Machine-learning estimates, not calculations

Compound & Symmetry & Case & Theory & Remark & Result \\
\hline
β-Ga2O3 & - & Cd substituting for Ga and the Mo-on-Ga substitution on neighbouring sites & estimated HSE06 & shallow levels aren't counted & +1/0 level relative to the VBM 2.46 eV \\
4H-SiC & - & Re_Si-Na_i pair & estimated HSE06 & - & binding energy with the Fermi level at the valence band's top -1.08 eV \\
HfO2 & Pca21 & vacancy on the O sublattice and the O_Hf substitutional defect on neighbouring sites & ML-HSE06 & shallow levels aren't counted & thermodynamic -2/-3 level above the valence band 4.48 eV \\
cubic In2O3 & - & Nb at an In site paired with a Ti atom occupying an In site & ML-HSE06 & - & binding energy (positive if they attract) (Nb_In(+2) + Ti_In(+1) → Nb_In–Ti_In(+3)) -0.5 eV \\
zinc-blende GaAs & - & substitutional nitrogen on the arsenic sublattice next to a C_i interstitial & estimated HSE06 & - & pair binding energy (N_As(0) + C_i(0) → N_As–C_i(0)) 1.25 eV \\
2H-WSe2 & - & Te at a site normally held by Se paired with a vacancy left by a missing Se atom at nearest-neighbour distance & surrogate HSE06 & shallow levels aren't counted & transition level above valence band (0/-1) 1.08 eV \\
α-quartz SiO2 & - & Te_O-Te_O complex & ML-estimated HSE06 & - & binding energy (attraction positive) for Te_O(0) + Te_O(0) → Te_O–Te_O(0) 0.58 eV \\
hexagonal La2O3 & - & vacant O site paired with an extra, interstitial Fe atom & ML-estimated HSE06 & shallow levels aren't counted & +5/+4 transition level relative to the CBM (downward) 4.06 eV \\
GeO2 & - & substitutional I on the O sublattice diffusing with a O vacancy, q = +1, rutile & ML-r2SCAN & - & rate-limiting migration barrier 3.76 eV \\
wurtzite ZnO & - & Cu_Zn-Zr_Zn complex & ML-predicted HSE06 & - & energy released by the reaction Cu_Zn(0) + Zr_Zn(+2) → Cu_Zn–Zr_Zn(+2) 0.15 eV \\
LaAlO3 & R-3c & migration of interstitial B, rhombohedral, charge -1 & ML-r2SCAN & - & long-range migration barrier 1.85 eV \\
hexagonal GaN & - & Hf substituting for Ga adjacent to Mn occupying one Ga site & estimated HSE06 & - & binding energy (positive if they attract) (between neutral defects) 2.22 eV \\
ZrO2 & P42/nmc & Au migration by the interstitial mechanism, tetragonal, charge +2 & ML-HSE06 & - & kinetic barrier to long-range diffusion 1.9 eV \\
cubic diamond (C) & - & nearest-neighbor pair of a Cu interstitial and an O_C substitution & estimated HSE06 & - & binding energy (positive if they attract) (between neutral defects) 3.38 eV \\
romarchite (SnO) & - & Zr occupying one Sn site and the P_Sn substitutional defect side by side & surrogate HSE06 & shallow levels aren't counted & depth of the +1/-1 level below the CBM 0.14 eV \\
ZnTe & F-43m & P on interstitial sites carrying total charge +3, zinc-blende & ML-r2SCAN & - & migration barrier 1.05 eV \\